| Formula | Space group | System | Theory | Remark | Defect formation energy for a midgap Fermi level, minimized over the allowed atomic chemical potentials [eV] |
|---|---|---|---|---|---|
| Zn2V2O7 | C2/c | Sn on V's site | an ML model of the study of a defect (r2SCAN, against HSE06's band edges, with one trapped carrier's self-interaction removed) | further charges may be stable | 2.16 |